A fitted model's guesses for materials that may not exist (not first-principles results):

Formula, Symmetry, Method, Result
B1 In7 O12, "C2/c, No. 15", ML-r2SCAN, average linear thermal expansivity at T = 300 K 6.6 10⁻⁶/K
Ni3Si, Pm-3m, "ML-r²SCAN, quasi-harmonic to first order", direction-averaged linear expansion coefficient α_L(300 K) computed with the r2SCAN functional 11.1 10⁻⁶/K
C2 Gd1 Si2, "P4/mbm, No. 127", "ML-r²SCAN, quasi-harmonic to first order", direction-averaged linear expansion coefficient α_L(300 K) computed with the r2SCAN functional 6.3 10⁻⁶/K
Bi1 H1 Se3 Ti6, "R-3m, No. 166", "ML-r²SCAN+rVV10, quasi-harmonic to first order", direction-averaged linear expansion coefficient α_L(300 K) computed with the r2SCAN functional 11.7 10⁻⁶/K
C3 Co3 Ta4 Y2, "C2/c, No. 15", ML-r2SCAN, average linear thermal expansivity at T = 300 K 6.6 10⁻⁶/K
CrW3, Fm-3m, ML-r2SCAN, average linear thermal expansivity at T = 300 K 4.8 10⁻⁶/K
Ba1 Co1 Ni1 Ru1 Sc8, "I-43m, No. 217", "ML-r²SCAN, quasi-harmonic to first order", direction-averaged linear expansion coefficient α_L(300 K) computed with the r2SCAN functional 10.6 10⁻⁶/K
Co2 Er3 Fe1 Pt4, "R-3, No. 148", "ML-r²SCAN, quasi-harmonic to first order", direction-averaged linear expansion coefficient α_L(300 K) computed with the r2SCAN functional 10.5 10⁻⁶/K
Cu3 O4 Ta1, "P-62m, No. 189", "ML-r²SCAN, quasi-harmonic to first order", direction-averaged linear expansion coefficient α_L(300 K) computed with the r2SCAN functional 6.0 10⁻⁶/K
F1 Li1, "Fm-3m, No. 225", "ML-r²SCAN, quasi-harmonic to first order", direction-averaged linear expansion coefficient α_L(300 K) computed with the r2SCAN functional 27.0 10⁻⁶/K
Sn4Sb3Se, Cmmm, "ML-r²SCAN+rVV10, quasi-harmonic to first order", direction-averaged linear expansion coefficient α_L(300 K) computed with the r2SCAN functional 16.2 10⁻⁶/K
Al1 Nd1 O3, "Imma, No. 74", "ML-r²SCAN, quasi-harmonic to first order", direction-averaged linear expansion coefficient α_L(300 K) computed with the r2SCAN functional 7.8 10⁻⁶/K
C3 Nb2 Zr1, "Immm, No. 71", "ML-r²SCAN, quasi-harmonic to first order", direction-averaged linear expansion coefficient α_L(300 K) computed with the r2SCAN functional 6.2 10⁻⁶/K
Ga3 Ir12 O1, "Fm-3m, No. 225", ML-r2SCAN, average linear thermal expansivity at T = 300 K 8.2 10⁻⁶/K
N2 Sc1, "Imm2, No. 44", "ML-r²SCAN, quasi-harmonic to first order", direction-averaged linear expansion coefficient α_L(300 K) computed with the r2SCAN functional 10.3 10⁻⁶/K
Hf2 O8 V1 Y1, "I-42m, No. 121", ML-r2SCAN, average linear thermal expansivity at T = 300 K 7.4 10⁻⁶/K
MnNi, Pm-3m, "ML-r²SCAN, quasi-harmonic to first order", direction-averaged linear expansion coefficient α_L(300 K) computed with the r2SCAN functional 9.6 10⁻⁶/K
Zn2B2Te2S3, P41212, ML-r2SCAN, average linear thermal expansivity at T = 300 K 8.7 10⁻⁶/K
ZrZn2, P63/mmc, ML-r2SCAN, average linear thermal expansivity at T = 300 K 12.1 10⁻⁶/K
Bi2 Te1, "P-3m1, No. 164", ML-r²SCAN+rVV10, average linear thermal expansivity at T = 300 K 14.0 10⁻⁶/K
Ti2Se, Fd-3m, "ML-r²SCAN, quasi-harmonic to first order", direction-averaged linear expansion coefficient α_L(300 K) computed with the r2SCAN functional 8.5 10⁻⁶/K
TiCr3B8, R3m, ML-r2SCAN, average linear thermal expansivity at T = 300 K 5.7 10⁻⁶/K
Cu2 Sc1, "Imma, No. 74", "ML-r²SCAN, quasi-harmonic to first order", direction-averaged linear expansion coefficient α_L(300 K) computed with the r2SCAN functional 14.2 10⁻⁶/K
Se12 Tb5 Y5, "C2/m, No. 12", "ML-r²SCAN, quasi-harmonic to first order", direction-averaged linear expansion coefficient α_L(300 K) computed with the r2SCAN functional 11.3 10⁻⁶/K